In place of calculations or measurements, all entries below give a machine-learned model's estimate of what the named method would yield. Some random noise has been added.

In the estimated DFT (r2SCAN) description of interstitial F placed at the Pt2Ge (Fe2P type)-on-Si (111) interface (remark: an idealized interface), the solute segregation energy (energy with the dopant at its preferred interface site less that with it in the semiconductor) is -0.32 eV.
Result for one Cl atom in an interstitial position at the buried interface of a-Nb0.9Ti0.1O2.45-covered SiGe (100) (remark: an idealized interface; a learned potential made the glass), estimated DFT (r2SCAN) level, interfacial segregation energy: -5.1 eV.
The estimated DFT (r2SCAN) prediction for the interfacial segregation energy of a single Fe interstitial placed at the NiGa-on-SiGe (100) interface (remark: an idealized interface) is -2.70 eV.
Going by estimated DFT (r2SCAN), the solute segregation energy (energy with the dopant at its preferred interface site less that with it in the semiconductor) for the S-on-Si substitution at the buried interface of YGa2-covered SiGe (100) (remark: an idealized interface) should be about -2.51 eV.
Applied to the N-on-Si substitution at the junction of Nb2Se and Si (100) (remark: an idealized interface), estimated DFT (r2SCAN) gives the best-site segregation energy as about -1.7 eV.
At the estimated DFT (r2SCAN) level, the segregation energy (negative when the best interface site is more stable than a site inside the semiconductor) for the Cu interstitial at the a-Y0.9Hf0.1O1.55/SiGe3 (001) interface (remark: an idealized interface; a learned potential made the glass) is about -1.2 eV.
The estimated DFT (r2SCAN) prediction for the dopant segregation energy (positive if the dopant prefers the semiconductor interior to every interface site) of an interface between ScNiSi and Si (100) containing the Au interstitial (remark: an idealized interface) is -2.98 eV.
Q: What is the estimated DFT (r2SCAN) segregation energy (minimum dopant energy over interface sites minus its energy within the semiconductor) for substitutional Ga on the Si site at the Si (110) face beneath a layer of NbGe2 (remark: an idealized interface)? A: -1.13 eV.
For a single Ag interstitial at the Si (100) face beneath a layer of Ca (remark: an idealized interface), the segregation energy per dopant atom at the estimated DFT (r2SCAN) level of theory is -2.86 eV.
The short answer is that the estimated DFT (r2SCAN) interface segregation energy for As at a site normally held by Ge where CoSi2 (fluorite type) meets Ge (111) (remark: an idealized interface) is -1.1 eV.
Entry for C on a host lattice site at the interface between Nb3Sn and Si (110) (remark: an idealized interface): estimated DFT (r2SCAN) best-site segregation energy = -0.75 eV.
This section concerns Zr at an interstitial site sitting between the ZrGe film and the SiGe (110) surface (remark: an idealized interface), whose solute segregation energy (energy with the dopant at its preferred interface site less that with it in the semiconductor) in estimated DFT (r2SCAN) is -1.04 eV.
The entry for an interstitial B atom at the interface of Hf5Ge3 on Si (110) (remark: an idealized interface) records the estimated DFT (r2SCAN) segregation energy as -4.0 eV.
The estimated DFT (r2SCAN) data give the best-site segregation energy for the Hf5Si3/SiGe (110) interface with one Co atom in an interstitial position (remark: an idealized interface) as -2.4 eV.
Estimated DFT (r2SCAN) | the CoSi2 (fluorite type)/Ge (100) heterointerface hosting Pt at an interstitial site (remark: an idealized interface) | segregation energy (energy change on moving the dopant from inside the semiconductor to its most stable interface site) | about -2.3 eV
